Estimates, from a fitted model

The room-temperature ML-estimated specific resistance in Ni3Ge2S2 is 62 μΩ cm.
At room temperature the ML-estimated polycrystalline bulk modulus of TiCoS3 is approximately 66 GPa.